ML-r2SCAN+rVV10 predicts that Sr(001) on N-ended Ta2N(11−21) (ε-Fe2N structure) (remark: this method failed a lab check) has a work of separation of 1.51 J/m².

ML-r2SCAN+rVV10 predicts that the NaTaO<sub>3</sub>(001)–Ga(010) interface (remark: this method failed a lab check) has a work of separation of 0.85 J/m².

ML-r2SCAN+rVV10 gives the LiTaO<sub>3</sub>(11−20)–Pb(111) interface (remark: this method failed a lab check) a work of separation of 0.40 J/m².

ML-r2SCAN+rVV10 predicts that Cu(001) on Si2N2O(110) (sinoite structure) (remark: this method failed a lab check) has a work of separation of 1.72 J/m².

ML-r2SCAN+rVV10 predicts that the Sr-terminated SrHfO<sub>3</sub>(101)–Sb(0001) interface (remark: this method failed a lab check) has a work of separation of 0.37 J/m².

ML-r2SCAN+rVV10 gives the CdF<sub>2</sub>(111)–Ru(0001) interface (remark: this method failed a lab check) a work of separation of 1.03 J/m².

ML-r2SCAN+rVV10 predicts that the Ti-terminated Ti<sub>5</sub>Si<sub>3</sub>(10−11)–Cu(111) interface (remark: this method failed a lab check) has a work of separation of 3.29 J/m².

ML-r2SCAN+rVV10 predicts that the TaC(001)–Os(0001) interface (remark: this method failed a lab check) has a work of separation of 3.83 J/m².

ML-r2SCAN+rVV10 predicts that the Ni<sub>2</sub>Si(100)–Pt<sub>3</sub>Sn(111) interface (remark: this method failed a lab check) has a work of separation of 3.21 J/m².

ML-r2SCAN+rVV10 predicts that the SrF<sub>2</sub>(111)–Ti(0001) interface (remark: this method failed a lab check) has a work of separation of 0.85 J/m².

ML-r2SCAN+rVV10 predicts that the TiO2-terminated SrTiO<sub>3</sub>(001)–Sr(111) interface (remark: this method failed a lab check) has a work of separation of 2.10 J/m².

ML-r2SCAN+rVV10 gives the Re-terminated ReB<sub>2</sub>(0001)–CuPd(110) interface (remark: this method failed a lab check) a work of separation of 4.42 J/m².

ML-r2SCAN+rVV10 predicts that the SrSnO<sub>3</sub>(001)–Ag(001) interface (remark: this method failed a lab check) has a work of separation of 1.08 J/m².

ML-r2SCAN+rVV10 gives the Ti-terminated Ti<sub>2</sub>AlC(0001)–Al(111) interface (remark: this method failed a lab check) a work of separation of 3.87 J/m².

ML-r2SCAN+rVV10 predicts that the anatase-type TiO<sub>2</sub>(001)–Cu(001) interface (remark: this method failed a lab check) has a work of separation of 1.20 J/m².

ML-r2SCAN+rVV10 predicts that CuPd(110) on MoSi2(001) (molybdenum disilicide structure) (remark: this method failed a lab check) has a work of separation of 3.89 J/m².